Within ML-r2SCAN meta-GGA, Ca3Sb2O (space group Cmcm) is found to have a shear modulus μ of 27 GPa. An Al dopant on a Zn site in CdHgZn2Se4 (space group I-42m) was studied in ML-HSE06 hybrid DFT (remark: further charges may be stable), where its trap level E_t − E_v (+1/0) equals 1.4 eV. Within ML-r2SCAN+rVV10, hexagonal ZrNi3(10-10) grown on orthorhombic BaSi2O5(100) (remark: this method failed a lab check) is found to have an ideal work of separation of 0.9 J/m2. Within ML-r2SCAN meta-GGA, Ba3Y6Zn2In14Ge7 (space group P-62m) is found to have a plasma energy of 2.6 eV. NH4H2PO4 (space group P21) was studied in ML-r2SCAN+rVV10, where its estimated E_gap equals 6.1 eV. Within ML-r2SCAN with HSE06 band edges, a Nd dopant on a Cd site in CdGeP2 (space group I-42d) (remark: further charges may be stable; 4f levels left out) is found to have a trap level E_t − E_v (+1/0) of 1.6 eV. ZnAl2Te4 (space group P-42m) was studied in ML-r2SCAN+rVV10, where its bulk elastic modulus equals 39 GPa. La2Ti3O9 (space group P-1) was studied in ML-r2SCAN meta-GGA, where its bulk elastic modulus equals 132 GPa. amorphous As24Ge17Sb5Se54 was studied in an ML model of a learned potential, where its mass per unit volume equals 4.3 g/cm3. Within ML-r2SCAN+rVV10, Mo(110) bonded to zinc blende-structured SiC(110) (remark: this method failed a lab check) is found to have an ideal work of separation of 4.1 J/m2. Within ML-r2SCAN meta-GGA, a neutral vacant Nb site in BaMgNb2O7 (space group Immm) (at the Nb-rich extreme) is found to have a defect formation enthalpy ΔH_f of 14.2 eV. CuMn2(AsO4)2 (space group P-1) was studied in ML-r2SCAN meta-GGA, where its effective hole mass equals 6 mₑ.